Calculated results with some random noise added

Calculations on the Al_Si–Na_i center in quartz (O2Si) (P3_221) with approximate HSE (remark: the host may rearrange around Al_Si–Na_i(-2); some electrons of Al_Si–Na_i(-2) may be the host's own) yield a transition level above valence band (0/-2) of 7.66 eV.

Calculations on the Sn_Ga–O_i center in β-Ga2O3 with approximate HSE (remark: Sn_Ga–O_i(+1) is lower with its parts further apart) yield a transition level above valence band (+2/+1) of 1.12 eV.

With approximate HSE, we obtain for the B_Si–Ga_Si center in 4H-CSi a transition level above valence band (0/-1) of 0.31 eV.